formula & theory & remark & n-type SBH [eV] \\
\hline
monolayer PtSe2 on Ru(11-20) & ML-r2SCAN+rVV10 with HSE06 band edges & this method failed a lab check & 1.5 \\
1L InSe in contact with RuAl(110) & ML-r2SCAN+rVV10 with HSE06 band edges & this method failed a lab check & 0.8 \\
1L SnS in contact with Ir(111) & ML-r2SCAN+rVV10 with HSE06 band edges & this method failed a lab check & 1.0 \\
1L TiS$_{3}$ in contact with TiTe$_{2}$ & ML-r2SCAN+rVV10 with HSE06 band edges & this method failed a lab check & 0.4 \\
1L WSi$_{2}$N$_{4}$ in contact with Mo(110) & ML-r2SCAN+rVV10 with HSE06 band edges & this method failed a lab check & 0.3 \\
1L InSe in contact with Ag(111) & ML-r2SCAN+rVV10 with HSE06 band edges & this method failed a lab check & 0.1 \\
1L PbI$_{2}$ in contact with Cu(111) & ML-r2SCAN+rVV10 with HSE06 band edges & this method failed a lab check & -0.1 \\
1L antimonene in contact with Au(110) & ML-r2SCAN+rVV10 with HSE06 band edges & this method failed a lab check & 0.7 \\